Machine-learning estimates, not calculations

compound	symmetry	system	functional	result
monoclinic HfO2	P21/c	S on O's site next to interstitial Co	ML-HSE06	pair binding energy (energy released on pairing) for Fermi level at the conduction band minimum 0.59 eV
diamond-cubic germanium	-	complex formed by a substitutional zinc impurity and a substitutional titanium impurity (Zn<sub>Ge</sub>–Ti<sub>Ge</sub>)	estimated HSE06	pair binding energy (energy released on pairing) for (Ti<sub>Ge</sub>–Zn<sub>Ge</sub>) (q = -2) from Ti<sub>Ge</sub> (q = 0) + Zn<sub>Ge</sub> (q = -2) 0.03 eV